Read every value below as a machine-learned estimate of what the stated method would give, not as a calculation or measurement. Some random noise has been added.

Modelling the As-on-Si substitution at the boundary between silicon (001) and a film of tantalum carbide (rock salt) (remark: an idealized interface) with surrogate DFT (r2SCAN), one finds that the solute segregation energy (energy with the dopant at its preferred interface site less that with it in the semiconductor) is -0.5 eV.
Surrogate DFT (r2SCAN) | one Sb atom in place of a host Si atom at the SiGe (110) face beneath a layer of erbium antimonide (remark: an idealized interface) | dopant segregation energy (best interface site relative to the semiconductor interior, negative if the interface is preferred) | -1.8 eV
Surrogate DFT (r2SCAN) puts the dopant segregation energy for interstitial C at the junction of strontium (fcc) and silicon (111) (remark: an idealized interface) at -1.7 eV.
The short answer is that the surrogate DFT (r2SCAN) dopant segregation energy for the Cu interstitial located at the germanium (110)/hafnium trialuminide boundary (remark: an idealized interface) is about -1.7 eV.
Method: surrogate DFT (r2SCAN); property: segregation energy (minimum dopant energy over interface sites minus its energy within the semiconductor); structure: interstitial Al sitting between the lead film and the silicon (110) surface (remark: an idealized interface); value: -2.3 eV.
Using surrogate DFT (r2SCAN), we find that the energy of segregation (dopant at the optimal interface site minus dopant in the semiconductor) for Al on the Si sublattice at the interface between VRh3 and silicon (111) (remark: an idealized interface) is -1.2 eV.
Modelling substitutional B on the Si site sitting between the PdSn3 (relaxed from COD 1536193) film and the silicon (001) surface (remark: an idealized interface) with surrogate DFT (r2SCAN), one finds that the segregation energy (final minus initial energy as the dopant leaves the semiconductor interior for the best interface site) is -0.34 eV.
In surrogate DFT (r2SCAN), the segregation energy (dopant energy at the best interface site minus that inside the semiconductor) associated with substitutional Sn located at the germanium (001)/bismuth boundary (remark: an idealized interface) is about -0.2 eV.
Next is a single Mo interstitial at the interface of silicon (111) with an overlayer of HfGe (remark: an idealized interface), where surrogate DFT (r2SCAN) puts the segregation energy (final minus initial energy as the dopant leaves the semiconductor interior for the best interface site) at about -3.2 eV.
Next is Sn substituting for Ge at the buried interface of hafnium disilicide (C49)-covered germanium (110) (remark: an idealized interface), where surrogate DFT (r2SCAN) puts the segregation energy (final minus initial energy as the dopant leaves the semiconductor interior for the best interface site) at -0.3 eV.
The surrogate DFT (r2SCAN) data give the dopant segregation energy (positive if the dopant prefers the semiconductor interior to every interface site) for the tantalum digermanide/silicon (110) heterointerface hosting N on the Si sublattice (remark: an idealized interface) as -2.87 eV.
For reference, the surrogate DFT (r2SCAN) bulk-to-interface transfer energy (dopant energy at the best interface site minus that in the semiconductor) for the hafnium nitride (rock salt)/silicon (110) interface with the Na interstitial (remark: an idealized interface) is -0.51 eV.
